{"compound": "InPbIO6(11-22)", "space_group": "No. 149", "system": "from the bulk band edges", "method": "ML-r2SCAN", "ionization potential [eV]": 6.48}
{"compound": "RbC6", "space_group": "No. 194", "method": "ML-r2SCAN", "resistivity at 300 K [μΩ cm]": 8.3}
{"compound": "ordered WSe0.5S1.5", "space_group": "No. 156", "system": "S on the W site (SW)", "method": "ML-HSE06", "remark": "further charges may be stable", "transition level above valence band (0/-1) [eV]": 0.93}
{"compound": "C9H18S2Te(10-1)", "space_group": "No. 4", "method": "ML-r²SCAN+rVV10", "surface energy [J/m²]": 0.11}
{"compound": "Ni10ScY", "space_group": "No. 47", "method": "ML-PBEsol", "shear modulus [GPa]": 83}
{"compound": "Au2ZnLi3O6", "space_group": "No. 115", "method": "ML-r2SCAN", "shear modulus [GPa]": 32.0}
{"compound": "In0.375Ga0.625Sb/CdTe heterojunction on CdTe(001)", "method": "ML-HSE06 with spin–orbit coupling", "remark": "this method failed a lab check", "hole barrier from the first layer into the second [eV]": 0.77}
{"compound": "SiGe (100)–AgZn interface", "method": "ML-r²SCAN with HSE06 band edges", "remark": "this method failed a lab check", "electron barrier [eV]": 0.79}